{"formula": "gallium-germanium-sulfur glass (7 at.% Ga, 25 at.% Ge and 68 at.% S)", "xc": "ML-r2SCAN+D3", "remark": "a learned potential made the glass", "formation energy per atom [eV/atom]": -0.30}
{"formula": "SnSe monolayer/Os (0001) interface", "xc": "ML-r2SCAN+rVV10 with HSE06 band edges", "remark": "this method failed a lab check", "n-type SBH [eV]": 0.72}
{"formula": "amorphous Sb54Y46 oxide", "xc": "ML-DFT-r2SCAN", "remark": "a learned potential made the glass", "formation energy per atom [eV/atom]": -2.60}
{"formula": "amorphous SiO2/HfO2 interface modified by an oxide layer of 50 at.% B and 50 at.% Sn on a cation basis", "xc": "ML-DFT-r2SCAN", "remark": "a learned potential made the glass; this method failed a lab check; the HfO2 is largely crystalline", "V_t shift [V]": -0.084}
{"formula": "La (111) bonded to C-terminated tungsten carbide-type WC (0001)", "xc": "ML-r2SCAN+rVV10", "remark": "this method failed a lab check", "reversible work per unit area to separate the interface into two free surfaces [J m-2]": 4.93}
{"formula": "lanthanum oxysulphide", "sg": "P-3m1", "xc": "ML-DFT-r2SCAN", "m_e* [mₑ]": 0.89}
{"formula": "Ba5O17Sb4Zn2", "sg": "P-3m1", "xc": "ML-r2SCANh", "predicted E_gap [eV]": 2.43}
{"formula": "CuZn (110) bonded to orthorhombic perovskite-type CaZrO3 (001)", "xc": "ML-r2SCAN+rVV10 with HSE06 band edges", "n-type SBH [eV]": 1.93}
{"formula": "At4CdGa2Ge", "sg": "Pmn2_1", "xc": "ML-DFT-HSE06", "predicted E_gap [eV]": 1.36}
{"formula": "arsenic-tellurium glass (59 at.% As and 41 at.% Te)", "xc": "an ML model of a learned potential", "density [g/cm^3]": 5.23}
{"formula": "InP0.0625Sb0.9375/In0.75Al0.25Sb interface grown on MgTe(110)", "xc": "ML-HSE06+SOC", "remark": "this method failed a lab check", "conduction band lineup (In0.75Al0.25Sb measured from InP0.0625Sb0.9375) [eV]": 0.33}
{"formula": "In0.5Ga0.5P/In0.125Al0.875As0.3125P0.6875 on GaAs(001)", "xc": "ML-HSE06+SOC", "remark": "this method failed a lab check", "conduction band lineup (In0.125Al0.875As0.3125P0.6875 measured from In0.5Ga0.5P) [eV]": -0.23}
{"formula": "GeS2", "sg": "P42/nmc", "case": "Zn on Ge's site", "xc": "ML-DFT-HSE06", "remark": "further charges may be stable", "acceptor ionization energy (0/−1) [eV]": 0.73}
{"formula": "F15Ga16O16", "sg": "Pm", "xc": "ML-DFT-r2SCAN", "effective hole mass [mₑ]": 4.5}
{"formula": "Al-Sr-O glass (cation ratio Al:Sr = 57:43)", "xc": "ML-r2SCAN+rVV10", "remark": "a learned potential made the glass", "formation energy per atom [eV/atom]": -3.25}
{"formula": "CrS6Ta2", "sg": "P-31m", "case": "(10-11) surface plane", "xc": "ML-DFT-r2SCAN", "work function Φ [eV]": 5.31}
{"formula": "Fe8Ni", "sg": "R-3", "xc": "ML-DFT-r2SCAN", "intraband plasma frequency [eV]": 5.86}
{"formula": "Ge3O12Sn4Ti", "sg": "I-42d", "xc": "ML-DD-RSH-CAM with spin-orbit coupling", "predicted E_gap [eV]": 4.53}
{"formula": "PtSe3Sn", "sg": "C2/m", "xc": "ML-r2SCAN and r2SCAN+rVV10", "low-frequency dielectric constant": 11.5}
{"formula": "ordered Rb0.25K0.75Cl", "sg": "Cmmm", "xc": "ML-r2SCAN+rVV10", "effective hole mass [mₑ]": 3.5}
{"formula": "N21Nb4Sc2Ti12", "sg": "Imm2", "xc": "ML-DFT-r2SCAN", "modulus of rigidity [GPa]": 179}
{"formula": "praseodymium orthotantalate", "sg": "C2/c", "xc": "ML-DFT-r2SCAN", "B_0 [GPa]": 141}
{"formula": "AcMg2Rh2", "sg": "I4/mmm", "case": "(110) surface plane", "xc": "ML-r2SCAN+rVV10", "work function Φ [eV]": 3.53}
{"formula": "InOY3", "sg": "Cmcm", "case": "(001) surface plane", "xc": "ML-DFT-r2SCAN", "surface energy [J m-2]": 1.17}